Compound; Symmetry; Theory; Result
Ba2SiAsSb; Pmmn; ML-r²SCAN+rVV10; plasma frequency 2.70 eV
Cu2MoGa; P4/mmm; ML-r2SCAN; plasma frequency 5.19 eV
Fe₄₈Ge₁₅Si; No. 42; ML-r2SCAN; plasma frequency 3.76 eV
Na₆ClGe₂; No. 166; ML-r²SCAN+rVV10, from the Fermi surface; mean plasma frequency 2.38 eV
Y₂MgNi₄Ge₃; No. 115; ML-r2SCAN; plasma frequency 4.16 eV
Al3Zn11; Immm; ML-r2SCAN; plasma frequency 7.13 eV
Sc₆AsP₂Ru₈Au₄; No. 115; ML-r2SCAN; plasma frequency 3.13 eV
Ca₂Lu₂Hf₆NbCo₂N₁₃; No. 10; ML-r2SCAN; plasma frequency 2.07 eV
Nb6AuTe; Cmcm; ML-r2SCAN; plasma frequency 3.22 eV
MnRu₅Ir₆; No. 65; ML-r2SCAN; plasma frequency 4.94 eV
Zr₃Mg₃Ru₂; No. 189; ML-r2SCAN; plasma frequency 3.25 eV
Fe₃S₈; No. 148; ML-r2SCAN; plasma frequency 1.28 eV